Machine-learning estimates for materials that may not exist

CdS0.9375Te0.0625/In0.4375Al0.0625Ga0.5As on a (110) MgSe substrate
functional: ML-HSE06+SOC
remark: this method failed a lab check
conduction-band offset (In0.4375Al0.0625Ga0.5As minus CdS0.9375Te0.0625): 0.01 eV

CaTi2O4-type MgAl2O4, beryllium dopant on an aluminum site (Be_Al), in the growth regime where the defect forms most readily
functional: ML-r2SCAN with HSE06 band edges
remark: further charges may be stable
defect formation energy at mid-gap: 0.97 eV

Ge0.9375Sn0.0625/Si0.15625Ge0.84375 on Si0.25Ge0.75(001)
functional: ML-HSE06+SOC
remark: this method failed a lab check
conduction-band offset (Si0.15625Ge0.84375 minus Ge0.9375Sn0.0625): 0.08 eV

tetragonal Ni3Sn8(100) surface (space group No. 123)
functional: ML-r²SCAN
surface formation energy: 0.60 J/m²

orthorhombic PtSnSe (space group No. 29), bromine dopant on a selenium site (Br_Se)
functional: ML-r2SCAN with HSE06 band edges
remark: further charges may be stable
trap level E_t − E_v (+1/0): 0.61 eV

P21/m ZrSe3(101)/I-42m Cu2HgGeS4(001)
functional: ML-r2SCAN+rVV10
remark: this method failed a lab check
work of interfacial separation: 0.36 J/m²

rhombohedral Rb6Na2LiAg9As6 (space group No. 166)
functional: ML-r2SCAN+rVV10
average electron effective mass: 0.31 m0

Sc2Si (space group I4/mcm), (100) surface
functional: ML-r²SCAN
surface formation energy: 1.51 J/m²